a-(La2O3)0.399(SiO2)0.42(TiO2)0.182
functional: an ML model of a learned potential
density: 5.03 g/cm³

amorphous S oxynitride with 23% N
functional: an ML model of a learned potential
density: 3.02 g/cm³